Estimated by a model fitted to DFT

surrogate r2SCAN run on SiC, P interstitial carrying total charge 0, 3C finished: migration barrier = 1.56 eV
surrogate r2SCAN run on BAs in F-43m, interstitial Si diffusion, zinc-blende, charge -1 finished: migration barrier = 1.37 eV